{"formula": "Rh(111)/olivine-structured BeAl2O4(100)", "xc": "ML-r²SCAN+rVV10 with HSE06 band edges", "electron Schottky barrier [eV]": 5.60}
{"formula": "Pt(001) on BaO(001) (rock salt structure)", "xc": "ML-r²SCAN+rVV10 with HSE06 band edges", "electron Schottky barrier [eV]": 1.65}
{"formula": "Cd(0001)/rutile-structured MgF2(101)", "xc": "ML-r²SCAN+rVV10 with HSE06 band edges", "electron Schottky barrier [eV]": 2.63}
{"formula": "Ru(0001)/rock salt-structured LiF(001)", "xc": "ML-r²SCAN+rVV10 with HSE06 band edges", "electron Schottky barrier [eV]": 6.47}
{"formula": "W(110)/Ca-terminated orthorhombic perovskite-structured CaZrO3(010)", "xc": "ML-r²SCAN+rVV10 with HSE06 band edges", "electron Schottky barrier [eV]": 1.24}
{"formula": "K(110)/olivine-structured BeAl2O4(100)", "xc": "ML-r²SCAN+rVV10 with HSE06 band edges", "electron Schottky barrier [eV]": 3.82}
{"formula": "TiAl(101) on Ta2O5(110) (B-type pentoxide structure)", "xc": "ML-r²SCAN+rVV10 with HSE06 band edges", "electron Schottky barrier [eV]": 0.75}
{"formula": "Tl(0001)/Mg-terminated cubic perovskite-structured KMgF3(001)", "xc": "ML-r²SCAN+rVV10 with HSE06 band edges", "electron Schottky barrier [eV]": 4.08}
{"formula": "Au(111)/B-type pentoxide-structured Nb2O5(100)", "xc": "ML-r²SCAN+rVV10 with HSE06 band edges", "electron Schottky barrier [eV]": 0.48}
{"formula": "TiAl(101)/orthorhombic perovskite-structured LaInO3(100)", "xc": "ML-r²SCAN+rVV10 with HSE06 band edges", "electron Schottky barrier [eV]": 0.66}
{"formula": "Tl(0001)/BN(0001) (layered boron nitride type)", "xc": "ML-r²SCAN+rVV10 with HSE06 band edges", "electron Schottky barrier [eV]": 2.32}
{"formula": "Nb(110) on Ti-ended CaTiO3(010) (orthorhombic perovskite structure)", "xc": "ML-r²SCAN+rVV10 with HSE06 band edges", "electron Schottky barrier [eV]": 0.25}
{"formula": "Ir(111)/matlockite-structured LaOBr(001)", "xc": "ML-r²SCAN+rVV10 with HSE06 band edges", "electron Schottky barrier [eV]": 2.14}
{"formula": "Sn(100)/matlockite-structured BiOCl(001)", "xc": "ML-r²SCAN+rVV10 with HSE06 band edges", "electron Schottky barrier [eV]": -0.08}
{"formula": "Cu3Au(111)/orthorhombic perovskite-structured SrSnO3(001)", "xc": "ML-r²SCAN+rVV10 with HSE06 band edges", "electron Schottky barrier [eV]": 0.49}
{"formula": "La(001)/antifluorite-structured Na2O(111)", "xc": "ML-r²SCAN+rVV10 with HSE06 band edges", "electron Schottky barrier [eV]": 0.62}
{"formula": "Co(0001)/orthorhombic perovskite-structured NaTaO3(010)", "xc": "ML-r²SCAN+rVV10 with HSE06 band edges", "electron Schottky barrier [eV]": 0.40}
{"formula": "Ag(001)/scheelite-structured CaMoO4(112)", "xc": "ML-r²SCAN+rVV10 with HSE06 band edges", "electron Schottky barrier [eV]": 0.63}
{"formula": "Ga(010) on LiYF4(101) (scheelite structure)", "xc": "ML-r²SCAN+rVV10 with HSE06 band edges", "electron Schottky barrier [eV]": 4.11}
{"formula": "Zr(0001)/orthorhombic perovskite-structured NaTaO3(010)", "xc": "ML-r²SCAN+rVV10 with HSE06 band edges", "electron Schottky barrier [eV]": 0.05}
{"formula": "W(110)/scheelite-structured LiYF4(101)", "xc": "ML-r²SCAN+rVV10 with HSE06 band edges", "electron Schottky barrier [eV]": 3.90}
{"formula": "CuPd(110) on MgTiO3(10−14) (ilmenite structure)", "xc": "ML-r²SCAN+rVV10 with HSE06 band edges", "electron Schottky barrier [eV]": 1.49}
{"formula": "Sb(0001)/β-NaFeO2-structured MgSiN2(010)", "xc": "ML-r²SCAN+rVV10 with HSE06 band edges", "electron Schottky barrier [eV]": 3.17}
{"formula": "Fe(110)/matlockite-structured LaOBr(001)", "xc": "ML-r²SCAN+rVV10 with HSE06 band edges", "electron Schottky barrier [eV]": 1.29}